Estimated by a model fitted to DFT

We ran ML-estimated r²SCAN on diffusion of nitrogen-site carbon via nitrogen vacancies in orthorhombic disilicon dinitride oxide (No. 36) (orthorhombic, q = +2) and found that its migration barrier is 3.88 eV.